A fitted model's guesses for possibly hypothetical materials (not simulated directly)

Calculations on KCe2Br7 (Pnma) with ML-r2SCAN+U yield a predicted change in band gap per unit volumetric strain of 0.28 eV.

With ML-r2SCAN+rVV10, we obtain for amorphous Si32B68 at 2.384 g/cm³ (remark: a learned potential made the glass; the potential biases the coordination) an average coordination number of 5.2.

Calculations on Sn5Ca3 (Cmcm) with ML-r²SCAN yield a minimum Drude plasma frequency over polarization directions of 2.69 eV.

Calculations on Pt3Ni3Mo2 (Pm) with ML-r²SCAN yield a ρ_0 × λ of 15.4 ×10⁻¹⁶ Ω m².

Calculations on ZnMgGeSe4 (I-4) with ML-r2SCAN+rVV10 and r2SCAN yield a hydrostatic charge coefficient d_h (absolute value) of 0.05 pC/N.

With ML-r²SCAN, we obtain for La2NiGe2 (C2/m) a reflectivity for light of wavelength 450 nm of 43.7 %.

Calculations on KCaB3H12 (Pna2_1) with ML-r²SCAN yield a r2SCAN band gap without spin-orbit coupling of 6.45 eV.

Calculations on VAgCs2Te4 (Fddd) with ML-r2SCAN+rVV10 shifted to the HSE06 gap yield a threshold energy for direct absorption of 1 per micrometer of 1.52 eV.